formula; space group; case; theory; remark; result
ZrS2; R-3m; Er on Zr's site, in the growth that favours it most; ML-r²SCAN+rVV10 with HSE06 band edges; further charges may be stable; energy of defect formation with the Fermi level at the gap centre 1.00 eV
Sn₂ZnBeAs₄; I4̄; Cr-for-Sn substitution (Cr_Sn), at the chemical potential limit most favorable to the defect; ML-r²SCAN with HSE06 band edges; further charges may be stable; energy of defect formation with the Fermi level at the gap centre 1.28 eV
AgGeSbO5; C2/c; B on Ge's site, in the growth that favours it most; ML-r²SCAN with HSE06 band edges; further charges may be stable; energy of defect formation with the Fermi level at the gap centre 1.24 eV
Cd3Cu2O5; I4/mmm; Pt on Cd's site; an ML model of the study of a defect (r²SCAN, against HSE06's band edges); further charges may be stable; mid-gap defect formation energy in the most favourable chemical-potential limit 0.54 eV
TlInS2; C2/c; Sc on In's site; an ML model of the study of a defect (r²SCAN+rVV10, against HSE06's band edges); further charges may be stable; mid-gap defect formation energy in the most favourable chemical-potential limit 0.37 eV
Ba₂GeS₄; Ama2; S antisite on the Ge site (S_Ge), at the chemical potential limit most favorable to the defect; ML-r²SCAN with HSE06 band edges; further charges may be stable; energy of defect formation with the Fermi level at the gap centre 2.04 eV
Sb₂S₃ (antimony trisulfide); C2/m; P-for-S substitution (P_S), at the chemical potential limit most favorable to the defect; ML-r²SCAN+rVV10 with HSE06 band edges; further charges may be stable; energy of defect formation with the Fermi level at the gap centre 0.90 eV
chalcopyrite InAuS₂; -; Au antisite on the In site (Au_In), at the chemical potential limit most favorable to the defect; ML-r²SCAN with HSE06 band edges; further charges may be stable; energy of defect formation with the Fermi level at the gap centre 0.97 eV
VNaO₂F₂; P2₁; S-for-F substitution (S_F), at the chemical potential limit most favorable to the defect; ML-r²SCAN with HSE06 band edges; further charges may be stable; energy of defect formation with the Fermi level at the gap centre 1.79 eV
Ga₂Cu₂TeS₃; C2; interstitial H atom (Hᵢ), at the chemical potential limit most favorable to the defect; ML-r²SCAN with HSE06 band edges; further charges may be stable; energy of defect formation with the Fermi level at the gap centre 1.85 eV
Hg4BeSe5; I-4; interstitial H, in the growth that favours it most; ML-r²SCAN+rVV10 with HSE06 band edges; further charges may be stable; energy of defect formation with the Fermi level at the gap centre 0.89 eV
ScSi2C2N; P63mc; interstitial H; an ML model of the study of a defect (r²SCAN, against HSE06's band edges, with one trapped carrier's self-interaction removed); further charges may be stable; mid-gap defect formation energy in the most favourable chemical-potential limit 1.47 eV